Surrogate-model predictions

formula & functional & remark & W$_{sep}$ [J/m^2] \\
\hline
Ta$_{3}$N$_{5}$(110)/Ca(111) interface & ML-predicted r2SCAN+rVV10 & this method failed its lab check & 1.88 \\
Pm$\bar{3}$m TmIn$_{3}$(100)/Pm$\bar{3}$m YZn(110) stack & ML-predicted r2SCAN+rVV10 & - & 2.14 \\
I4$_{1}$/a SrMoO$_{4}$(112)/P2/c YTaO$_{4}$(010) stack & ML-predicted r2SCAN+rVV10 & - & 1.08 \\
YB$_{6}$(111)/Ir(111) interface & ML-predicted r2SCAN+rVV10 & this method has passed no lab check, and failed one on pairs that react & 3.53 \\
P42/mnm IrO2(100) on P4/mmm NbIr(101) & ML-predicted r2SCAN+rVV10 & - & 4 \\
P6$_{3}$/mmc NiAs(10$\bar{1}$0)/R$\bar{3}$m MoB$_{2}$(01$\bar{1}$2) stack & ML-predicted r2SCAN+rVV10 & - & 2.32 \\
Fm$\bar{3}$m DyH$_{2}$(111)/Pm$\bar{3}$m Fe$_{4}$N(111) stack & ML-predicted r2SCAN+rVV10 & - & 2.69 \\
Fd$\bar{3}$m Ge(110)/F$\bar{4}$3m LiZnN(110) stack & ML-predicted r2SCAN+rVV10 & - & 1.46 \\
Pnma Nb$_{2}$C(201)/Pna2$_{1}$ MgSiN$_{2}$(100) stack & ML-predicted r2SCAN+rVV10 & this method failed a lab check: work of separation & 2.65 \\
ZnF$_{2}$(100)/Zn(0001) interface & ML-predicted r2SCAN+rVV10 & this method has passed no lab check, and failed one on pairs that react & 0.32 \\
KMgF$_{3}$(110)/Ru(0001) interface & ML-predicted r2SCAN+rVV10 & this method failed a lab check: a work of adhesion's change between two substrates & 0.64 \\
Fm$\bar{3}$m Pd(111)/P$\bar{6}$m2 NbN(10$\bar{1}$0) stack & ML-predicted r2SCAN+rVV10 & - & 2.76 \\